Surrogate-model predictions

At the surrogate HSE06 level, La on the Zr sublattice as a nearest neighbour of Li occupying one Zr site in HfZrO4 [Pc] (an ordered alloy) shows a binding energy (positive if they attract) (La_Zr(0) + Li_Zr(0) → La_Zr–Li_Zr(0)) of 1.36 eV. At the ML-predicted HSE06 level, interstitial Cu paired with Mg occupying one Hf site at nearest-neighbour distance in polar orthorhombic HfO2 shows a stabilization energy of the pair in Mg_Hf(-2) + Cu_i(-1) → Mg_Hf–Cu_i(-3) of 0.18 eV. According to estimated HSE06, a nearest-neighbor pair of an O interstitial and an extra, interstitial Cr atom in bixbyite In2O3 [Ia-3] has a binding energy (positive if they attract) (Cr_i(+1) + O_i(0) → Cr_i–O_i(+1)) of 1.81 eV. At the estimated HSE06 level, a complex of Nb on the Ga site and substitutional Sr on the Ga sublattice in zinc-blende GaSb (remark: shallow levels aren't counted) shows a (0/-1) level measured from the valence band maximum of 0.06 eV. According to ML-HSE06, Se on the O sublattice in the first coordination shell of a vacant Si site in orthorhombic Si2N2O (remark: shallow levels aren't counted) has a thermodynamic +2/+1 level above the valence band of 1.51 eV. At the estimated HSE06 level, a complex of a C_Si substitution and interstitial K in 3C-SiC [F-43m] shows a Fermi-level-dependent binding energy at the valence band's top of 0.41 eV. At the surrogate HSE06 level, interstitial S adjacent to Ca substituting for Zn in zinc-blende ZnS [F-43m] shows a binding energy associated with Ca_Zn(0) + S_i(0) → Ca_Zn–S_i(0) of 0.28 eV. At the ML-r2SCAN level, interstitially diffusing Se, q = +2 in wurtzite AlN shows a rate-limiting migration barrier of 1.68 eV.